Estimates, from a fitted model

ML-estimated out-of-plane lattice constant [nm]
Er$_{0.4}$Hg$_{0.6}$MnO$_3$ (P6$_3$cm) is 1.078
Ti0.9Mn0.1Ni1.52Al5 (I4/mmm) is 1.231
RbIr$_4$O$_8$ (I4/m) is 0.559
Na2Sr6Mn2Cr2O17 (P63/mmc) is 1.363
Mn$_2$GaAgTe$_4$ (I-42m) is 1.230
Ti$_3$ScH$_3$O$_6$ (R-3c) is 1.190
Mn$_3$Ga$_9$Ge (P6$_3$/mmc) is 0.558
Sr2AlNiO6 (R-3c) is 0.964
PrMn$_2$SbO$_8$ (I4$_1$/amd) is 1.105
La$_2$Tl$_{17}$ (P6$_3$/mmc) is 0.681
MnTiSe$_4$ (I4$_1$/amd) is 0.933
CuRu$_2$O$_4$ (I4$_1$/amd) is 0.877
YbTlN$_2$ (R-3m) is 1.575
BiB$_2$Ru$_5$ (I4/mcm) is 0.900
ErP4Os4 (P42/n) is 0.527
Sn$_{0.46}$Ba$_{0.54}$O (P4/nmm) is 0.903
PdCu$_2$Pt (P4/mmm) is 0.566
Rb$_2$CuF$_{3.44}$Br$_{0.56}$ (I4/mmm) is 1.382
Sr$_3$TbCoO$_6$ (R-3c) is 1.210
SmIrNi (P-62m) is 0.626
HoZn$_4$ (I4/mmm) is 0.585
AsS$_4$Yb (I4$_1$/acd) is 1.047
V0.155Si0.0415Sn0.7885S2 (P-3m1) is 1.004
Cs$_{0.2}$Rb$_{0.8}$CuCl$_3$ (P6$_3$/mmc) is 1.018
Tb$_3$SiSe$_2$N$_3$ (R-3) is 1.083
BaAl0.8Co0.2Ge (P-6m2) is 0.932
K2Cr2PHO10 (P31) is 0.937
Nd$_{16}$Zn$_3$Al$_{10}$ (P-62m) is 0.765
Mg$_6$Sn$_5$ (R-3c) is 1.134
Pb$_{0.5}$Ca$_{0.5}$Sn$_{0.99}$Mn$_{0.01}$O$_3$ (P4mm) is 0.983
CaHf(BiO$_3$)$_2$ (R-3) is 1.414
AlGdTeO$_6$ (P312) is 0.518